These calculated values have been blurred a little, so none is exact

formula & symmetry & system & theory & remark & result \\
\hline
alpha-quartz SiO2 & P3221 & C_Si-Ga_Si complex & approximate HSE06 & - & complex binding energy, C_Si(0) + Ga_Si(-1) → C_Si–Ga_Si(-1) 0.73 eV \\
Ge-I & - & one Bi atom in place of a host Ge atom next to H at an interstitial site & approximate HSE06 & - & E_B (neutral) 1.42 eV \\
4H-SiC & - & Si on C's site next to interstitial N & approximate HSE06 & Si_C–N_i(+3) can rearrange into a lower defect; Si_C–N_i can rearrange into a lower defect; N_i can rearrange into a lower defect & charge-conserving binding energy for Si_C(+1) + N_i(+2) → Si_C–N_i(+3) 3 eV \\
HfSiO4 & I41/amd & nearest-neighbour configuration of a single N atom replacing O and the Ti_Hf substitutional defect & approximate HSE06 & - & stabilization energy of the pair in N_O(+2) + Ti_Hf(0) → N_O–Ti_Hf(+2) 1.14 eV \\
quartz-type GeO2 & - & P on Ge's site next to a vacancy of Ge & approximate HSE06 & P_Ge–v_Ge can rearrange into a lower defect; v_Ge can rearrange into a lower defect & binding energy (positive if they attract) (P_Ge(+1) + v_Ge(-2) → P_Ge–v_Ge(-1)) 2.32 eV \\
monoclinic ZrO2 & P21/c & Ca atom occupying a Zr site paired with a F interstitial & approximate HSE06 & Ca_Zr–F_i(-1) can rearrange into a lower defect; the host may rearrange around Ca_Zr–F_i(-1); Ca_Zr–F_i can rearrange into a lower defect; the host may rearrange around Ca_Zr(0); the host may rearrange around F_i(0); F_i can rearrange into a lower defect & binding energy, neutral complex from neutral partners 0.54 eV \\
InGaZnO4 & P2/m & F_i-H_i complex, an ordered alloy & approximate HSE06 & F_i can rearrange into a lower defect & binding energy of the +1 complex 0.57 eV \\
tungstenite (WS2) & P63/mmc & nearest-neighbor pair of O replacing a S atom and a N_S substitution & approximate HSE06 & - & binding energy (Fermi level at mid-gap) -0.03 eV \\
rutile SnO2 & P42/mnm & Ta_Sn-V_Sn complex & approximate HSE06 & the host may rearrange around Ta_Sn–v_Sn(0); Ta_Sn–v_Sn can rearrange into a lower defect; v_Sn(0) can rearrange into a lower defect; the host may rearrange around v_Sn(0); v_Sn can rearrange into a lower defect & binding energy (positive if they attract) (Fermi level at mid-gap) 1.72 eV \\
fluorite CaF2 & - & single Na atom replacing Ca directly beside the O-on-F substitution & approximate HSE06 & the host may rearrange around Na_Ca–O_F(+1); the host may rearrange around O_F(+1) & pair binding energy (Na_Ca(0) + O_F(+1) → Na_Ca–O_F(+1)) 1.5 eV \\
HfZrO4 & Pc & Ga on Hf's site next to W on Hf's site, an ordered alloy & approximate HSE06 & a level of Ga_Hf–W_Hf may be missing & pair binding energy for a Fermi level at mid-gap 0.69 eV \\
beta-Si3N4 & - & complex of O replacing a N atom and interstitial H & approximate HSE06 & the host may rearrange around O_N(-1) & stabilization energy of the pair in O_N(-1) + H_i(-1) → O_N–H_i(-2) -0.58 eV \\
silicon & - & Au_Si-B_Si complex & approximate HSE06 & - & defect-pair binding energy for Au_Si(0) + B_Si(-1) → Au_Si–B_Si(-1) 0.14 eV \\
antiferrodistortive SrTiO3 & - & La_Sr substitution paired with lanthanum replacing a strontium atom & approximate HSE06 & sensitive to the host's soft mode; the perfect host can distort, which the reference lacks & binding energy (positive if they attract) (Fermi level at mid-gap) -0.21 eV \\
BN & F-43m & C atom occupying a B site next to a B vacancy & approximate HSE06 & - & association energy for C_B(+1) + v_B(-1) → C_B–v_B(0) 1.43 eV \\
bixbyite Y2O3 & - & Ge_Y-Si_Y complex & approximate HSE06 & - & association energy for Ge_Y(+1) + Si_Y(+2) → Ge_Y–Si_Y(+3) 0.58 eV \\
wurtzite GaN & - & complex of boron in place of one gallium atom and a vacancy on the nitrogen site & approximate HSE06 & - & pair binding energy at total charge +3 1.82 eV \\
alpha-Al2O3 & R-3c & Ca on the Al sublattice and Si on the Al sublattice on neighbouring sites & approximate HSE06 & - & binding energy of the 0 complex 0.62 eV \\
monoclinic HfO2 & P21/c & La on Hf's site next to W on Hf's site & approximate HSE06 & - & fixed-charge binding energy (q = -2) -0.03 eV \\
β-Ga2O3 & C2/m & Zn_Ga-Zn_Ga complex & approximate HSE06 & - & binding energy with pair and constituents neutral 0.72 eV \\
wurtzite AlN & P63mc & B on Al's site next to Mg on Al's site & approximate HSE06 & - & stabilization energy of the pair in B_Al(0) + Mg_Al(0) → B_Al–Mg_Al(0) 0.66 eV \\
C & Fd-3m & B on C's site next to Ge on C's site & approximate HSE06 & - & pair binding energy at total charge +1 1.26 eV \\
zinc-blende GaAs & - & nearest-neighbor pair of a vacant arsenic site and selenium in place of one arsenic atom & approximate HSE06 & Se_As–v_As can rearrange into a lower defect; v_As can rearrange into a lower defect & binding energy evaluated at the valence band's top -0.29 eV \\
hexagonal La2O3 & - & F occupying one O site in the first coordination shell of the Y-on-La substitution & approximate HSE06 & - & binding energy for E_F pinned at the host's own trapped hole's level -0.51 eV \\